# Approximate values from a learned model for possibly hypothetical materials

monoclinic sodium aluminium diphosphate (space group P21/c), at 300 K
functional: ML-r²SCAN
isotope-pure lattice thermal conductivity (LTC): 3.21 W/mK

trigonal Sc3HO2S2 (space group P3m1)
functional: ML-r2SCAN+rVV10
isotopically pure average lattice thermal conductivity at 300 K (r2SCAN, BTE): 10.8 W/mK

MgZn2F6 (space group P-1), at 300 K
functional: ML-r²SCAN
isotope-pure lattice thermal conductivity (LTC): 4.7 W/mK

triclinic Sn2GeAs4 (space group P-1)
functional: ML-r2SCAN+rVV10
isotopically pure average lattice thermal conductivity at 300 K (r2SCAN, BTE): 7.9 W/mK

rhombohedral ordered Sn0.5Ge0.5Te (space group R3m)
functional: ML-r²SCAN
isotopically pure average lattice thermal conductivity at 300 K (r2SCAN, BTE): 1.63 W/mK

triclinic Zr4Se4S3O (space group P1), at 300 K
functional: ML-r²SCAN
isotope-pure lattice thermal conductivity (LTC): 5.9 W/mK

rhombohedral Sr6LaAl(BO3)6 (space group R-3)
functional: ML-r²SCAN
isotopically pure average lattice thermal conductivity at 300 K (r2SCAN, BTE): 2.06 W/mK

orthorhombic GdYBSbO7 (space group Imma), at 300 K
functional: ML-r²SCAN
isotope-pure lattice thermal conductivity (LTC): 2.95 W/mK